Estimates for ideal, clean interfaces

ML-r²SCAN+rVV10 gives Fm-3m Au(110) on I-42d CuGaS2(101) (remark: this method failed a lab check: work of separation) a work of separation of 1.21 J/m².
ML-r²SCAN+rVV10 predicts that a Co(111) (Fm-3m)/Ba2ZnN2(001) (I4/mmm) stack (remark: this method failed a lab check: work of separation) has a work of separation of 1.01 J/m².
ML-r²SCAN+rVV10 predicts that an Y2C(10-14) (R-3m)/CdSe(11-20) (P6_3mc) stack (remark: this method failed a lab check: work of separation) has a work of separation of 1.67 J/m².
ML-r²SCAN+rVV10 gives a HoTe(100) (Fm-3m)/ZnSe(110) (F-43m) stack (remark: this method failed a lab check: work of separation) a work of separation of 0.59 J/m².
ML-r²SCAN+rVV10 gives Fd-3m LaMg2(100) on R-3c Ti2O3(0001) a work of separation of 2 J/m².
ML-r²SCAN+rVV10 predicts that a Ta3B2(110) (P4/mbm)/Pd2Si(10-10) (P-62m) stack has a work of separation of 4.35 J/m².
ML-r²SCAN+rVV10 gives a TaN(10-11) (P-6m2)/Hf5Ge3(10-11) (P6_3/mcm) stack a work of separation of 3.9 J/m².
ML-r²SCAN+rVV10 predicts that a CoGe2(201) (Cmce)/ZrSiSe(001) (P4/nmm) stack has a work of separation of 0.47 J/m².